# Values estimated by a neural network

When Al<sub>2</sub>Ag<sub>5</sub>Cu in I4/mmm is calculated with ML-DFT-r2SCAN, the reflectance (dip in reflectance) is 54.7 %.
We ran ML-DFT-r2SCAN on Au<sub>3</sub>Ir<sub>2</sub>Zr<sub>3</sub> in P-62m and found that its reflectance (dip in reflectance) is 44.7 %.
We ran ML-DFT-r2SCAN on SrPt<sub>2</sub>Nb in I4/mmm and found that its reflectance (dip in reflectance) is 40.7 %.
When Ni<sub>2</sub>Y<sub>3</sub> in P4/mbm is calculated with ML-DFT-r2SCAN, the reflectance (dip in reflectance) is 52.3 %.
We ran ML-DFT-r2SCAN on In<sub>4</sub>CuRh<sub>3</sub>La<sub>2</sub> in P-4m2 and found that its reflectance (dip in reflectance) is 50.5 %.
We ran ML-DFT-r2SCAN on Ti<sub>3</sub>AgS<sub>6</sub> in P-31c and found that its reflectance (dip in reflectance) is 23.7 %.
We ran ML-DFT-r2SCAN on AlPtLi<sub>2</sub> in F-43m and found that its reflectance (dip in reflectance) is 49.3 %.
When Ir<sub>7</sub>Ni<sub>19</sub>Sc<sub>28</sub>Yb in R-3m is calculated with ML-DFT-r2SCAN, the reflectance (dip in reflectance) is 38.9 %.